Estimates, from a fitted model

compound | ML-estimated elastic stiffness c_44 [GPa]
NiMg3: 29.0
Cr2NaLi3O8: 25.3
LiCsSeO4 (P6_3): 13.4
Sn3Eu5: 23.8
Ni0.95Li0.05: 116
antimony pentafluoride (SbF5): 10.1
EuTi0.7Nb0.3O3: 94
Nb0.98Pt0.02 (Im-3m): 22.7